ML estimates for possibly hypothetical materials:

Task: estimate the ML-r2SCAN result for C₁₇H₁₈O₂ (space group No. 19).
Answer: hole effective mass m_h* 11.3 m_e

Task: estimate the ML-r2SCAN result for Cs2GdPuO6 (space group Fm-3m).
Answer: hole effective mass m_h* 3.03 m_e

Q: What does ML-r2SCAN give for CdAlSbSe (space group Pmn21)?
A: The hole effective mass m_h* is 0.43 m_e.

Q: What does ML-r2SCAN+rVV10 give for Na3TaSe2S2 (space group Fmm2)?
A: The hole effective mass m_h* is 1.26 m_e.